Estimated by a model fitted to DFT

{"compound": "4H-SiC", "system": "Mg on Si's site next to interstitial Fe", "method": "ML-estimated HSE06", "remark": "shallow levels aren't counted", "0/-1 thermodynamic level (from VBM) [eV]": 1.55}
{"compound": "anatase TiO2", "space_group": "I41/amd", "system": "aluminum replacing a titanium atom next to carbon replacing a titanium atom", "method": "ML-HSE06", "remark": "shallow levels aren't counted", "location of ε(+1/-1) above the valence band edge [eV]": 0.93}
{"compound": "monoclinic HfO2", "system": "Br_O-Mg_Hf pair", "method": "ML-HSE06", "remark": "shallow levels aren't counted", "ε(+3/+1) above the valence band maximum [eV]": 0.72}
{"compound": "tetragonal SrTiO3", "space_group": "I4/mcm", "system": "nearest-neighbour configuration of the W-on-Sr substitution and Ca substituting for Sr", "method": "estimated HSE06", "remark": "shallow levels aren't counted", "transition level above valence band (+1/0) [eV]": 3.31}
{"compound": "bixbyite Sc2O3", "system": "single Cl atom replacing O directly beside Al occupying one Sc site", "method": "surrogate HSE06", "remark": "shallow levels aren't counted", "0/-1 charge-state transition energy above the VBM [eV]": 5.36}
{"compound": "bulk hexagonal BN", "system": "Ga on B's site next to Hf on B's site", "method": "ML-HSE06", "remark": "shallow levels aren't counted", "+1/0 level, VBM-referenced [eV]": 3.64}
{"compound": "wurtzite AlN", "space_group": "P63mc", "system": "Sc on Al's site next to Sn on Al's site", "method": "estimated HSE06", "remark": "shallow levels aren't counted", "+1/-1 level relative to the VBM [eV]": 4.36}
{"compound": "cubic In2O3", "system": "Mo_In-Mo_In complex", "method": "estimated HSE06", "remark": "shallow levels aren't counted", "+4/+3 ionization level above the VBM [eV]": 1.59}
{"compound": "α-quartz SiO2", "system": "first-neighbour pair formed by interstitial Be and the Sc_Si substitutional defect", "method": "ML-estimated HSE06", "remark": "shallow levels aren't counted", "thermodynamic +1/-1 level above the valence band [eV]": 6.14}
{"compound": "cuprite Cu2O", "system": "substitutional C on the Cu sublattice next to a W_Cu substitution", "method": "ML-estimated HSE06", "remark": "shallow levels aren't counted", "transition level above valence band (+2/+1) [eV]": 0.59}
{"compound": "cubic diamond (C)", "system": "interstitial Cr atom and substitutional O on the C site side by side", "method": "ML-HSE06", "remark": "shallow levels aren't counted", "0/-1 level relative to the VBM [eV]": 3.98}
{"compound": "HfSiO4", "space_group": "I41/amd", "system": "complex of an Al_Si substitution and substitutional carbon on the oxygen sublattice", "method": "surrogate HSE06", "remark": "shallow levels aren't counted", "+1/0 thermodynamic level (from VBM) [eV]": 3.32}
{"compound": "Hf0.5Zr0.5O2 in hafnia's polar orthorhombic form, with Hf and Zr in alternate (001) planes", "system": "nearest-neighbor pair of an extra, interstitial O atom and substitutional Ge on the Zr sublattice", "method": "ML-predicted HSE06", "remark": "shallow levels aren't counted", "ε(0/-2) − E_V [eV]": 2.32}
{"compound": "wurtzite ZnO", "space_group": "P63mc", "system": "Cr_i defect immediately neighbouring a single Cu interstitial", "method": "surrogate HSE06", "remark": "shallow levels aren't counted", "transition level above valence band (+4/+3) [eV]": 0.25}
{"compound": "β-Ga2O3", "space_group": "C2/m", "system": "Mn interstitial with La substituting for Ga as its nearest neighbour", "method": "estimated HSE06", "remark": "shallow levels aren't counted", "+1/0 ionization level above the VBM [eV]": 3.56}
{"compound": "silicon", "system": "B_Si-Lu_Si complex", "method": "ML-estimated HSE06", "remark": "shallow levels aren't counted", "-1/-2 charge-state transition energy above the VBM [eV]": 1.02}
{"compound": "θ-Al2O3", "system": "Li_Al-Fe_i complex", "method": "ML-HSE06", "remark": "shallow levels aren't counted", "+1/0 thermodynamic level (from VBM) [eV]": 1.37}
{"compound": "cubic ZnTe", "system": "Hf_Zn substitution next to antimony in place of one zinc atom", "method": "surrogate HSE06", "remark": "shallow levels aren't counted", "transition level above valence band (+3/+2) [eV]": 0.64}
{"compound": "2H-MoS2", "space_group": "P63/mmc", "system": "substitutional Zn on the Mo sublattice beside O on the S site", "method": "surrogate HSE06", "remark": "shallow levels aren't counted", "transition level for -1/-2 relative to the VBM [eV]": 0.66}
{"compound": "zinc-blende GaAs", "system": "Cl on As's site next to Te on As's site", "method": "ML-HSE06", "remark": "shallow levels aren't counted", "+3/+1 ionization level above the VBM [eV]": 0.62}
{"compound": "orthorhombic Si2N2O", "system": "Li on Si's site next to P on Si's site", "method": "estimated HSE06", "remark": "shallow levels aren't counted", "+1/0 level relative to the VBM [eV]": 0.69}
{"compound": "zinc-blende CdTe", "space_group": "F-43m", "system": "F_Te-Ga_Cd complex", "method": "ML-estimated HSE06", "remark": "shallow levels aren't counted", "transition level for +2/0 relative to the VBM [eV]": 1.07}
{"compound": "wurtzite GaN", "space_group": "P63mc", "system": "1NN complex of Cl substituting for N with one N atom in an interstitial position", "method": "ML-HSE06", "remark": "shallow levels aren't counted", "+3/+1 charge-state transition energy above the VBM [eV]": 0.26}
{"compound": "InGaZnO4", "space_group": "P2/m", "system": "extra, interstitial beryllium atom beside scandium at a zinc site, an ordered alloy", "method": "ML-estimated HSE06", "remark": "shallow levels aren't counted", "+3/+1 level relative to the VBM [eV]": 2.93}